ML estimates for materials that may not exist (not first-principles results)

When Ba5Mn2Zn2Cu2P6 (No. 10) is calculated with ML-r2SCAN+rVV10, the predicted band gap is 0.0 eV.
We ran ML-r2SCAN on RhIrSi6 (No. 12) and found that its predicted band gap is 0.0 eV.
When Fr8Br2Cl3F3 (C2) is calculated with ML-r2SCAN, the predicted band gap is 4.3 eV.
When CaMg(TeO3)2 (No. 14) is calculated with ML-r2SCAN, the predicted band gap is 3.7 eV.
We ran ML-r2SCAN+rVV10 on CaBr2 (No. 176) and found that its predicted band gap is 5.1 eV.
When GeAlAsO (No. 129) is calculated with ML-r2SCAN, the predicted band gap is 0.0 eV.
When Sc5InCu2Ni3Ir2 (No. 140) is calculated with ML-PBEsol, the predicted band gap is 0.0 eV.
We ran ML-r2SCAN on Mg2Te3O8 (C2/c) and found that its predicted band gap is 4.0 eV.
When Y3Pd (Pnma) is calculated with ML-r2SCAN, the predicted band gap is 0.0 eV.
We ran ML-r2SCAN+rVV10 on C14H8N6O2 (No. 14) and found that its predicted band gap is 2.6 eV.
We ran ML-PBEsol on Be2Si5N8 (P21/m) and found that its predicted band gap is 4.2 eV.
When Ir2MnAl (No. 225) is calculated with ML-r2SCAN, the predicted band gap is 0.0 eV.